Neural-network predictions for real and hypothetical materials (not first-principles results).

We ran ML-r²SCAN+rVV10 on Pt(111) on HfC(001) (rock salt structure) (remark: this method failed a lab check) and found that its ideal work of separation (W$_{sep}$) is 3.48 J/m2.
We ran ML-r²SCAN on monoclinic Li$_3$B$_4$O$_6$N (Cc) and found that its bulk modulus K is 194 GPa.
We ran ML-r²SCAN+rVV10 with HSE06 band edges on CaHCl(001) on an Y$_2$Ti$_2$O$_7$(100) substrate and found that its valence band offset ΔE$_v$ (positive if lower in Y$_2$Ti$_2$O$_7$) is 0.50 eV.
When the (100) surface of Ba2ZnN (Pnma) is calculated with ML-RPBE, the DFT-RPBE adsorption energy E$_{ads}$ of C is 3.01 eV.
When LaIr5 on AlSb(001) is calculated with ML-r²SCAN with HSE06 band edges (remark: this method failed a lab check), the n-type barrier height is 0.80 eV.
When a neutral missing sodium atom in monoclinic Na$_5$NpS$_5$ (C2/m) (Na-rich growth conditions) is calculated with ML-r²SCAN+rVV10, the ΔE$_f$ is 2.97 eV.
We ran ML-HSE on cubic BaPr$_2$Lu$_2$O$_7$ (P2$_1$3) and found that its high-frequency dielectric constant is 3.95.
When Ba$_2$PCl(0001) on In$_4$Se$_3$(010) is calculated with ML-r²SCAN+rVV10 (remark: this method failed a lab check), the separation work is 0.40 J/m2.
When Hf2Th3Fe2 (C2/m) is calculated with ML-r²SCAN (remark: without LO-TO splitting), the highest phonon wavenumber at q = 0 (without LO–TO splitting) is 186 cm⁻¹.
When Zr3TeCl7 (P-3m1) is calculated with ML-r²SCAN+rVV10, the average electron effective mass is 4.3 m₀.
When a neutral missing nitrogen atom in monoclinic La$_2$Zn$_3$Ga$_2$N$_6$ (Pm) (N-rich growth conditions) is calculated with ML-r²SCAN+rVV10, the ΔE$_f$ is 1.82 eV.
When an isolated Sn solute atom in Au is calculated with ML-r²SCAN, the enthalpy of dissolution of the solute from its elemental form is 0.10 eV.